Machine-learning estimates, not calculations

{"formula": "HfO2", "sg": "Pca21, no. 29", "case": "vacancy–tungsten complex (V_{O}–W_{Hf})", "xc": "surrogate HSE06", "pairing energy for W_{Hf}^{+2} + V_{O}^{+2} -> (W_{Hf}-V_{O})^{+4} (energy released on pairing) [eV]": -0.22}